ML estimates for materials that may not exist.

InAl2P3 (space group Cc, #9) by ML-r2SCAN+rVV10 and r2SCAN → electron Fröhlich parameter α_e 0.299
Ba2CaV2O8 (space group P21/c, #14) by ML-r²SCAN → electron Fröhlich parameter α_e 8.7
Li5Th2Al3Cu2S10 (space group C2) by ML-r²SCAN → electron Fröhlich parameter α_e 1.69
ZnMnIn4S8 (space group Pnma, #62) by ML-r2SCAN+rVV10 and r2SCAN → electron Fröhlich parameter α_e 0.67
Ba2Cu2ZnO2Se2 (space group I4/mmm, #139) by ML-r²SCAN → electron Fröhlich parameter α_e 0.90
Ba5Bi2O10 (space group Cc) by ML-r²SCAN → electron Fröhlich parameter α_e 3.13
CaSc2Se2Te2 (space group Cccm, #66) by ML-r²SCAN → electron Fröhlich parameter α_e 1.34
BaKBiO3 (space group Imm2) by ML-r²SCAN → electron Fröhlich parameter α_e 3.71
CaAl2Cl8 (space group I41/acd, #142) by ML-r2SCAN+rVV10 and r2SCAN → electron Fröhlich parameter α_e 2.49
Ba5Hf4O13 (space group P21/c, #14) by ML-r2SCAN+rVV10 and r2SCAN → electron Fröhlich parameter α_e 3.02
BaSr2(CO3)2F2 (space group Cmcm) by ML-r²SCAN → electron Fröhlich parameter α_e 5.9
Ca4Ag4BAs3S12 (space group R3, #146) by ML-r2SCAN+rVV10 and r2SCAN → electron Fröhlich parameter α_e 1.99